Machine-learning estimates, not calculations

Q: What does ML-estimated r2SCAN+rVV10 give for V3Si(100) on a Ni(100) substrate?
A: The W_sep is 5.34 J/m^2.

Q: What does ML-estimated r2SCAN+rVV10 give for LaBi(100) on a BaS3(001) substrate (remark: this method failed a lab check: work of separation)?
A: The W_sep is 1.45 J/m^2.